A fitted model's guesses for materials that may not exist (not calculations)

We ran ML-r2SCAN on P2 Sc3 Se1 (No. 71) and found that its interband contribution to ε$_{2}$ at 1 eV is 1.68.

We ran ML-r2SCAN on C2 Mn1 Y1 (No. 38) and found that its interband contribution to ε$_{2}$ at 1 eV is 7.9.

We ran ML-r2SCAN on Ba1 Rh1 Sn2 (No. 63) and found that its interband contribution to ε$_{2}$ at 1 eV is 22.0.

We ran ML-r2SCAN on Hf2 N1 Y1 Zr1 (No. 123) and found that its interband contribution to ε$_{2}$ at 1 eV is 30.4.

We ran ML-r2SCAN on Ba4 Ni5 Sn1 Y1 (No. 187) and found that its interband contribution to ε$_{2}$ at 1 eV is 23.3.

When Ga1 Ir1 La1 Mg2 (No. 44) is calculated with ML-r2SCAN, the interband contribution to ε$_{2}$ at 1 eV is 38.2.

When Cu18 La12 Ni2 Pd3 Ta5 (No. 123) is calculated with ML-r2SCAN, the interband contribution to ε$_{2}$ at 1 eV is 39.8.

When Ca2ZnCu2Pd (P4mm) is calculated with ML-r2SCAN, the interband contribution to ε$_{2}$ at 1 eV is 33.4.

When Mg1 Rh2 Sn1 (No. 225) is calculated with ML-r2SCAN, the interband contribution to ε$_{2}$ at 1 eV is 21.6.

When Rh6 Sc1 Sn5 Ti2 W1 (No. 12) is calculated with ML-r2SCAN, the interband contribution to ε$_{2}$ at 1 eV is 25.8.

When Ba2 Ge3 Rh4 Sc1 (No. 8) is calculated with ML-r2SCAN, the interband contribution to ε$_{2}$ at 1 eV is 25.4.

We ran ML-r2SCAN on Ge1 Ru5 Sc6 (No. 65) and found that its interband contribution to ε$_{2}$ at 1 eV is 35.8.